Learned estimates of DFT results for materials that may not exist (not calculations)

| crystal | symmetry | system | theory | remark | result |
|---|---|---|---|---|---|
| monoclinic Rb<sub>2</sub>HfTe<sub>3</sub> | C2/m, monoclinic | Rb<sub>Hf</sub> center, in the growth limit that most favours this defect | ML-r²SCAN with HSE06 band edges | further charges may be stable | ΔH<sub>f</sub> (E<sub>F</sub> = E<sub>VBM</sub> + E<sub>g</sub>/2) 1.39 eV |
| tetragonal Sc<sub>8</sub>FeCuPt<sub>6</sub> (1 1 0) surface | P4/mmm, tetragonal | - | ML-r2SCAN meta-GGA | - | E<sub>vac</sub> − E<sub>F</sub> 3.69 eV |
| BeGeN2 | P-4m2 | temperature: 300 | ML-r2SCAN meta-GGA | - | lattice contribution to the thermal conductivity at 300 K (directional average, single isotope per element, r2SCAN + BTE) 153 W/m·K |
| monoclinic Fr<sub>3</sub>Pm<sub>2</sub>Ge<sub>4</sub>Cl<sub>3</sub>O<sub>23</sub> (0 0 1) surface | P2<sub>1</sub>, monoclinic | - | ML-r2SCAN meta-GGA | 4f levels left out | ionization energy 5.86 eV |
| orthorhombic MnSnAs (1 1 0) surface | Fmmm, orthorhombic | - | ML-r2SCAN meta-GGA | - | E<sub>vac</sub> − E<sub>F</sub> 4.44 eV |
| tetragonal AgGaSnSiP<sub>4</sub> (1 0 0) surface | I-4, tetragonal | - | ML-r2SCAN meta-GGA | - | ionization energy 5.27 eV |
| monoclinic Tl<sub>2</sub>(SH)Br | P2<sub>1</sub>/m, monoclinic | - | ML-r²SCAN+rVV10 | - | predicted VBM–CBM gap 1.97 eV |
| Te in Pt at 800 K | - | - | ML-r2SCAN meta-GGA | - | grain boundary segregation free energy -0.72 eV |
| orthorhombic TbTcO<sub>5</sub> | C222<sub>1</sub>, orthorhombic | - | ML-PBE0 | without LO-TO splitting | highest Γ-point phonon frequency 1009 cm⁻¹ |
| a-Ag–Ge–Te–S (11 at.% Ag, 6 at.% Ge, 64 at.% Te and 19 at.% S) | - | - | ML-r²SCAN+rVV10 | a learned potential made the glass | mass density (ρ) 5.59 g/cm^3 |
| tetragonal ordered Ti<sub>0.3</sub>Zr<sub>0.7</sub> (1 1 5) surface | P-4m2, tetragonal | - | ML-BEEF-vdW, on RPBE's structures | - | H adsorption energy (BEEF-vdW) -1.03 eV |
| Hf<sub>3</sub>Ba gate on amorphous ZrO<sub>2</sub> | - | - | ML-r2SCAN meta-GGA | a learned potential made the glass | unrelaxed work of separation 2.84 J m-2 |